Within ML-r2SCAN meta-GGA, orthorhombic Ag2Si2Zn (Cmc2_1, orthorhombic) is found to have an interband part of Im ε(ω) at a photon energy of 1 eV of 28.5.

orthorhombic Nb4Ir2LaSr (Amm2, orthorhombic) was studied in ML-r2SCAN meta-GGA, where its interband part of Im ε(ω) at a photon energy of 1 eV equals 36.9.

Within ML-r2SCAN meta-GGA, tetragonal In4CoLa5 (P4/mmm, tetragonal) is found to have an interband part of Im ε(ω) at a photon energy of 1 eV of 36.0.

Within ML-r2SCAN meta-GGA, tetragonal Ga3NiY2 (P-4m2, tetragonal) is found to have an interband part of Im ε(ω) at a photon energy of 1 eV of 29.1.

Within ML-r2SCAN meta-GGA, tetragonal AuNiSrGe (P4/nmm, tetragonal) is found to have an interband part of Im ε(ω) at a photon energy of 1 eV of 19.5.

Within ML-r2SCAN meta-GGA, trigonal Ga3Mn3Mg4 (P-3m1, trigonal) is found to have an interband part of Im ε(ω) at a photon energy of 1 eV of 42.5.

monoclinic Sr2GeMo2 (C2/m, monoclinic) was studied in ML-r2SCAN meta-GGA, where its interband part of Im ε(ω) at a photon energy of 1 eV equals 18.6.

monoclinic In2Ga5 (C2/m, monoclinic) was studied in ML-r2SCAN meta-GGA, where its interband part of Im ε(ω) at a photon energy of 1 eV equals 82.

Within ML-r2SCAN meta-GGA, tetragonal In5Ag2 (I4/mmm, tetragonal) is found to have an interband part of Im ε(ω) at a photon energy of 1 eV of 62.

Within ML-r2SCAN meta-GGA, trigonal Ga2InNi3 (P-3m1, trigonal) is found to have an interband part of Im ε(ω) at a photon energy of 1 eV of 4.20.

Within ML-r2SCAN meta-GGA, monoclinic Ga2MgLa3Ba3 (C2/m, monoclinic) is found to have an interband part of Im ε(ω) at a photon energy of 1 eV of 34.3.

Within ML-r2SCAN meta-GGA, cubic InCoFeTa (F-43m, cubic) is found to have an interband part of Im ε(ω) at a photon energy of 1 eV of 22.7.

Within ML-r²SCAN+rVV10, monoclinic La6P2Se3S (C2/m, monoclinic) is found to have an interband part of Im ε(ω) at a photon energy of 1 eV of 4.25.

Within ML-r²SCAN+rVV10, cubic NiBaSb (P2_13, cubic) is found to have an interband part of Im ε(ω) at a photon energy of 1 eV of 19.5.

tetragonal Ir4NiTa5 (P4/mmm, tetragonal) was studied in ML-r2SCAN meta-GGA, where its interband part of Im ε(ω) at a photon energy of 1 eV equals 19.8.

hexagonal Mn2La (P6_3/mmc, hexagonal) was studied in ML-r2SCAN meta-GGA, where its interband part of Im ε(ω) at a photon energy of 1 eV equals 48.6.

Within ML-r2SCAN meta-GGA, orthorhombic ZnAuCa (Imm2, orthorhombic) is found to have an interband part of Im ε(ω) at a photon energy of 1 eV of 24.7.

Within ML-r2SCAN meta-GGA, YbZn2Cr2Si8C2 (P3m1) is found to have an interband part of Im ε(ω) at a photon energy of 1 eV of 18.8.

Within ML-r2SCAN meta-GGA, tetragonal Al2Ca4P (I4/mmm, tetragonal) is found to have an interband part of Im ε(ω) at a photon energy of 1 eV of 14.1.

Within ML-r2SCAN meta-GGA, orthorhombic Bi2Pt5Ca (Immm, orthorhombic) is found to have an interband part of Im ε(ω) at a photon energy of 1 eV of 39.2.

Within ML-r2SCAN meta-GGA, tetragonal Hf6ZrY (P4/mmm, tetragonal) is found to have an interband part of Im ε(ω) at a photon energy of 1 eV of 38.0.

orthorhombic Sn2ScMg3La6 (Fmmm, orthorhombic) was studied in ML-r2SCAN meta-GGA, where its interband part of Im ε(ω) at a photon energy of 1 eV equals 36.8.

Within ML-r2SCAN meta-GGA, hexagonal Al3MgCa3Ge2 (P-62m, hexagonal) is found to have an interband part of Im ε(ω) at a photon energy of 1 eV of 25.7.

Within ML-r2SCAN meta-GGA, Ba2RuPtSc6 (R-3m) is found to have an interband part of Im ε(ω) at a photon energy of 1 eV of 25.7.